| formula | symmetry | method | bulk modulus B [GPa] |
|---|---|---|---|
| PrAl₃V₁₅BPt | Cmm2, #35 | ML-r2SCAN | 154 |
| TiAlYCdO₆ | Pc, #7 | ML-r2SCAN | 204 |
| strontium lanthanum palladium germanide (Sr₂LaPd₄Ge₄) | Immm, #71 | ML-r2SCAN | 86 |
| Cs₂Ni intermetallic | C2/m, #12 | ML-r2SCAN | 8.4 |
| LaIn₄SnPt₄ intermetallic | P3m1, #156 | ML-r2SCAN | 112 |
| Hf₁₀Sr₂Si₂N₁₁ | R3̄m, #166 | ML-PBEsol | 213 |
| zirconium scandium niobium selenide (Zr₅Sc₄Nb₆Se₃₀) | C2/m, #12 | ML-r2SCAN+rVV10 | 33.0 |
| GeH₂SO₆ | P1, #1 | ML-r2SCAN+D4 | 43.0 |